Machine-learning estimates, not calculations

Calculations on Y3TaO7 (110) on top of CaZnF4 (112) with ML-predicted r2SCAN+rVV10 yield a work of separation of 2.04 J m-2.
With ML-predicted r2SCAN+rVV10, we obtain for AlSb (110) on top of MgSiAs2 (100) a work of separation of 1.07 J m-2.
Calculations on MnPt (001) on top of PbSe (100) with ML-predicted r2SCAN+rVV10 (remark: this method failed a lab check: work of separation) yield a work of separation of 1.84 J m-2.
Calculations on RhSi (100) on top of PdCoO2 (01-12) with ML-predicted r2SCAN+rVV10 yield a work of separation of 2.01 J m-2.
Calculations on Dy (0001) on top of CaZn2As2 (0001) with ML-predicted r2SCAN+rVV10 (remark: this method failed a lab check: work of separation) yield a work of separation of 2.1 J m-2.
With ML-predicted r2SCAN+rVV10, we obtain for TbHg (110) on top of Pd (111) a work of separation of 3.76 J m-2.
Calculations on ScB12 (110) on top of CdZnTe2 (100) [zincblende (110)] with ML-predicted r2SCAN+rVV10 (remark: this method failed a lab check: work of separation) yield a work of separation of 1.34 J m-2.
Calculations on Al(111) on B-ended MgB2(10−14) (aluminium diboride structure) with ML-predicted r2SCAN+rVV10 (remark: this method has passed no lab check, and failed one on pairs that react) yield a work of separation of 1.66 J m-2.